Surrogate-model predictions

## 4H-SiC, nearest-neighbour configuration of one N atom in place of a host Si atom and Sn on the C sublattice
surrogate HSE06 results
binding energy when E_F lies at the valence band's top: 1.15 eV

## α-quartz SiO2 [P3221], V_O defect immediately neighbouring an interstitial Si atom
ML-HSE06 results
charge-conserving binding energy for v_O(0) + Si_i(+2) → v_O–Si_i(+2): 1.44 eV

## m-ZrO2, cadmium on the zirconium site paired with a silicon atom occupying a zirconium site
surrogate HSE06 results
fixed-charge binding energy for Cd_Zr(-2) + Si_Zr(0) → Cd_Zr–Si_Zr(-2): 0.63 eV

## monoclinic HfO2 [P21/c], complex of a C_i interstitial and a Li atom at an interstitial site
estimated HSE06 results
binding energy (positive if they attract) (C_i(+1) + Li_i(+1) → C_i–Li_i(+2)): -0.01 eV

## h-BN [P63/mmc], C on N's site next to P on B's site
ML-estimated HSE06 results
charge-conserving binding energy for C_N(-1) + P_B(+1) → C_N–P_B(0): 2.26 eV

## Si-I, Sn_Si-Sr_Si pair
ML-estimated HSE06 results
reaction energy gain for Sn_Si(0) + Sr_Si(+2) → Sn_Si–Sr_Si(+2): 0.4 eV

## Si2N2O [Cmc21], Ta_Si-Ta_Si pair
ML-estimated HSE06 results
charge-conserving binding energy for Ta_Si(0) + Ta_Si(0) → Ta_Si–Ta_Si(0): 1.49 eV

## hexagonal GaN, Ba_Ga-Ga_i complex
ML-HSE06 results
binding energy (positive if they attract) (Ba_Ga(-1) + Ga_i(+3) → Ba_Ga–Ga_i(+2)): 2.81 eV

## bulk 2H-WS2, interstitial Cl atom next to K at a site normally held by W
surrogate HSE06 results
binding energy (positive if they attract) (K_W(-1) + Cl_i(+1) → K_W–Cl_i(0)): 1.61 eV

## β-Ga2O3, rhenium at a gallium site next to a nickel interstitial
surrogate HSE06 results
binding energy of the pair in charge state +3: -0.8 eV

## zinc-blende GaAs [F-43m], nearest-neighbor pair of a nickel interstitial and a Ga_As substitution
estimated HSE06 results
pair binding energy (Ga_As(0) + Ni_i(+1) → Ga_As–Ni_i(+1)): 0.94 eV

## crystalline InGaZnO4, with Ga and Zn ordered in rows, Ca on Ga's site next to interstitial O
ML-estimated HSE06 results
pair binding energy at total charge 0: 0.92 eV